1. O₄PuSr (#12): ML-r²SCAN+U shifted to the HSE06 gap onset of direct absorption at 10 per μm 2.31 eV
2. Ca₄HgSe₅ (#166), 300 K: ML-r²SCAN+rVV10 lattice thermal conductivity (c) 1.15 W/(m K)
3. C₆H₈Cl₂Br₂O₂Zn (#7): ML-r²SCAN+rVV10 shifted to the HSE06 gap refractive index at long wavelengths 1.68
4. BaTe2O5 (P21/c): ML-DFT-r2SCAN elastic constant (C33) 67 GPa
5. InMo₂Ta (#225): ML-DFT-r2SCAN Poisson ratio 0.323
6. Ga₂Mg₂S₅ (#164): ML-r²SCAN+rVV10 and r²SCAN highest polar longitudinal frequency 470 cm-1
7. Ba₂IrO₆Y (#62): ML-DFT-r2SCAN reflectance (650 nm) 17.1 %
8. As₂SiTe₄ (#166): ML-r²SCAN+rVV10 bulk over shear modulus 1.38
9. Br₁₂Cs₄SeTe₂Tl₂ (#1): ML-r²SCAN+rVV10 vibrational free energy (1000 K) -618 meV/atom
10. Ca₆NPt (#12): ML-r²SCAN+rVV10 resistivity times mean free path 27.0 ×10⁻¹⁶ Ω m²
11. AlLaTiY (#216): ML-DFT-r2SCAN reflectance (450 nm) 55.9 %
12. BiLiSeSr₂ (#11): ML-DFT-r2SCAN hole Frohlich coupling 1.30